Predictions of a model fitted to DFT (not simulated directly):

We ran ML-r²SCAN with HSE06's shift on amorphous La93Al7 oxide (remark: a learned potential made the glass; this method failed a lab check) and found that its predicted optical band gap (Tauc) is 4.9 eV.

When amorphous Cr76Ba24 oxide is calculated with ML-r²SCAN with HSE06's shift (remark: a learned potential made the glass; this method failed a lab check), the predicted optical band gap (Tauc) is 3.9 eV.

We ran ML-r²SCAN with HSE06's shift on Ti₀.₅₇Ta₀.₄₃O₂.₂₁ glass (remark: a learned potential made the glass; this method failed a lab check) and found that its predicted optical band gap (Tauc) is 4.2 eV.

We ran ML-r²SCAN with HSE06's shift on silicon boron oxynitride glass (Si₀.₇₈B₀.₂₂O₀.₃₂₉N₁.₀₄₁) (remark: a learned potential made the glass; this method failed a lab check) and found that its predicted optical band gap (Tauc) is 4.6 eV.

We ran ML-r²SCAN with HSE06's shift on Al₀.₇₈W₀.₁₅La₀.₀₇Ox glass (remark: a learned potential made the glass; this method failed a lab check) and found that its predicted optical band gap (Tauc) is 4.5 eV.

We ran ML-r²SCAN with HSE06's shift on Se₀.₄₆Te₀.₄₁In₀.₀₇Al₀.₀₆ glass (remark: a learned potential made the glass; this method failed a lab check) and found that its predicted optical band gap (Tauc) is 0.8 eV.

When silicon zirconium boron oxynitride glass (Si₀.₇₂Zr₀.₁₆B₀.₁₂O₀.₆₁₄N₀.₈₈₄) is calculated with ML-r²SCAN with HSE06's shift (remark: a learned potential made the glass; this method failed a lab check), the predicted optical band gap (Tauc) is 3.7 eV.

We ran ML-r²SCAN with HSE06's shift on amorphous Si40B33Zr27 oxide (remark: a learned potential made the glass; this method failed a lab check) and found that its predicted optical band gap (Tauc) is 5.8 eV.

We ran ML-r²SCAN with HSE06's shift on amorphous Al87Ca13 oxynitride with 41% N (remark: a learned potential made the glass; this method failed a lab check) and found that its predicted optical band gap (Tauc) is 4.3 eV.

We ran ML-r²SCAN with HSE06's shift on Nb₀.₅₅La₀.₄₅O₂.₀₅ glass (remark: a learned potential made the glass; this method failed a lab check) and found that its predicted optical band gap (Tauc) is 4.6 eV.

We ran ML-r²SCAN with HSE06's shift on Se₀.₇₂Sb₀.₁₂Ge₀.₀₉Te₀.₀₇ glass (remark: a learned potential made the glass; this method failed a lab check) and found that its predicted optical band gap (Tauc) is 1.3 eV.

We ran ML-r²SCAN with HSE06's shift on SiO2/B2O3-doped WO3 glass (14.1 mol% SiO2 and 8.1 mol% B2O3) (remark: a learned potential made the glass; this method failed a lab check) and found that its predicted optical band gap (Tauc) is 4.1 eV.

We ran ML-r²SCAN with HSE06's shift on AlScOx glass (Al:Sc = 82:18) (remark: a learned potential made the glass; this method failed a lab check) and found that its predicted optical band gap (Tauc) is 6.0 eV.

We ran ML-r²SCAN with HSE06's shift on strontium lanthanum oxynitride glass (Sr₀.₉La₀.₁O₀.₆₃₉N₀.₂₇₄) (remark: a learned potential made the glass; this method failed a lab check) and found that its predicted optical band gap (Tauc) is 2.4 eV.

When Ti₀.₅₉Sr₀.₃₁Ta₀.₁O₁.₇₄ glass is calculated with ML-r²SCAN with HSE06's shift (remark: a learned potential made the glass; this method failed a lab check), the predicted optical band gap (Tauc) is 4.4 eV.

When TeGeTiOx glass (Te:Ge:Ti = 51:26:23) is calculated with ML-r²SCAN with HSE06's shift (remark: a learned potential made the glass; this method failed a lab check), the predicted optical band gap (Tauc) is 3.8 eV.